Predictions of a model fitted to DFT for materials that may not exist (not calculations):

With ML-r2SCAN+rVV10, we obtain for BiCl$_{12}$Rb$_{4}$Sb [I4$_{1}$/amd] an elastic constant (C11) of 27 GPa.